Output of a DFT surrogate for known or invented materials.

Crystal, Method, Remark, Electron barrier [eV]
Cmcm YGe(010) on Pm-3m UO3(110), ML-r²SCAN+rVV10 with HSE06 band edges, this method failed a lab check, 0.45
"MgBr2(0001) (P-3m1) with a Pb(111) (Fm-3m) overlayer, lattice match 2", ML-r²SCAN+rVV10 with HSE06 band edges, this method failed a lab check, 1.19
P42/mnm TaO2(100) on Ia-3 Gd2O3(110), ML-r²SCAN+rVV10 with HSE06 band edges, this method failed a lab check; 4f levels left out, 1.44
BaCl2(100) (Pnma) with a NbN(10-11) (P-6m2) overlayer, ML-r²SCAN+rVV10 with HSE06 band edges, this method failed a lab check, 1.34
CeO2(110) (Fm-3m) with a TaS2(0001) (P63/mmc) overlayer, ML-r²SCAN+rVV10 with HSE06 band edges, this method failed a lab check, 2.81
SrCl2(100) (Pnma) with a MoB2(10-14) (R-3m) overlayer, ML-r²SCAN+rVV10 with HSE06 band edges, this method failed a lab check, 2.76
CdGeAs2(110) (I-42d) with a Ni2Si(001) (Pnma) overlayer, ML-r²SCAN+rVV10 with HSE06 band edges, this method failed a lab check, -0.03
I4/mcm Hf2Ge(112) on Pnnm FeP2(001), ML-r²SCAN+rVV10 with HSE06 band edges, this method failed a lab check, 0.77
Li2S(111) (Fm-3m) with a BaAg5(0001) (P6/mmm) overlayer, ML-r²SCAN+rVV10 with HSE06 band edges, this method failed a lab check, 1.73
Sc4C3(110) (I-43d) with a NbRu(111) (P4/mmm) overlayer, ML-r²SCAN+rVV10 with HSE06 band edges, this method failed a lab check, 0.70
CaAgAs(10-10) (P-62m) with a NbGa3(112) (I4/mmm) overlayer, ML-r²SCAN+rVV10 with HSE06 band edges, this method failed a lab check, 0.01
GeAsSe(001) (Pnna) with a TiRu(110) (Pm-3m) overlayer, ML-r²SCAN+rVV10 with HSE06 band edges, this method failed a lab check, 1.15
InGaN2(100) (Pmc21) [wurtzite (11-20)] with an Ac(100) (Fm-3m) overlayer, ML-r²SCAN+rVV10 with HSE06 band edges, this method failed a lab check, 0.15
TaBO4(110) (I41/amd) with a HfSi(210) (Pnma) overlayer, ML-r²SCAN+rVV10 with HSE06 band edges, this method failed a lab check, 0.96
"Gd2Ti2O7(110) (Fd-3m) with a ScPt3(100) (Pm-3m) overlayer, lattice match 2", ML-r²SCAN+rVV10 with HSE06 band edges, this method failed a lab check; 4f levels left out, 0.70
Sr4As2O(001) (I4/mmm) with a SrPd5(10-10) (P6/mmm) overlayer, ML-r²SCAN+rVV10 with HSE06 band edges, this method failed a lab check, 0.97
Si2CN4(100) (Aea2) with an Al(110) (Fm-3m) overlayer, ML-r²SCAN+rVV10 with HSE06 band edges, this method failed a lab check, 2.77
LiNbO3(11-20) (R3c) with a Pt(111) (Fm-3m) overlayer, ML-r²SCAN+rVV10 with HSE06 band edges, this method failed a lab check, 1.59
CsPbCl3(100) (Pm-3m) with a Ca(100) (Fm-3m) overlayer, ML-r²SCAN+rVV10 with HSE06 band edges, this method failed a lab check, -0.02
CaGeN2(001) (I-42d) with a HfC(100) (Fm-3m) overlayer, ML-r²SCAN+rVV10 with HSE06 band edges, this method failed a lab check, 2.49
Rh2S3(100) (Pbcn) with a FeCo(110) (Pm-3m) overlayer, ML-r²SCAN+rVV10 with HSE06 band edges, this method failed a lab check, 0.43
MoO3(100) (Pnma) with a Cu3Sn(021) (Pmmn) overlayer, ML-r²SCAN+rVV10 with HSE06 band edges, this method failed a lab check, 0.26
I41md NbP(103) on P-3m1 MgCl2(0001), ML-r²SCAN+rVV10 with HSE06 band edges, this method failed a lab check, 2.79
P63/m Ti3Se4(10-10) on P63/mmc MgMoN2(0001), ML-r²SCAN+rVV10 with HSE06 band edges, this method failed a lab check, 1.34
GaTe(20-1) (C2/m) with an YSi2(10-11) (P6/mmm) overlayer, ML-r²SCAN+rVV10 with HSE06 band edges, this method failed a lab check, 0.54
BeO(0001)A (P63mc) with a Cu3Al(100) (Pmmn) overlayer, ML-r²SCAN+rVV10 with HSE06 band edges, this method failed a lab check, 4.92
Pm-3m ScRh3(100) on Pna21 ZnGeN2(010), ML-r²SCAN+rVV10 with HSE06 band edges, this method failed a lab check, 1.23
"Pm-3m ZrRu(110) on Fd-3m C(100), fit 3", ML-r²SCAN+rVV10 with HSE06 band edges, this method failed a lab check, 4.28
"SrO(100) (Fm-3m) with a NbP(101) (I41md) overlayer, lattice match 2", ML-r²SCAN+rVV10 with HSE06 band edges, this method failed a lab check, 1.63
Cu2SiSe3(010) (Cc) with a NbAu2(11-20) (P6/mmm) overlayer, ML-r²SCAN+rVV10 with HSE06 band edges, this method failed a lab check, 0.66
Cu3VS4(110) (P-43m) with a Na(110) (Im-3m) overlayer, ML-r²SCAN+rVV10 with HSE06 band edges, this method failed a lab check, 0.43
Zr3GeO8(001) (I-42m) with a Ca(111) (Fm-3m) overlayer, ML-r²SCAN+rVV10 with HSE06 band edges, this method failed a lab check, 1.01